Cs3Mn3BiF13 (P4/mbm) was studied in ML-r2SCAN+U, where its electron effective mass m* equals 2.51 mₑ.
Within ML-r2SCAN+U, hexagonal Na₂NiHfO₄ (P-62c, No. 190) is found to have a ΔEf of -2.42 eV atom⁻¹.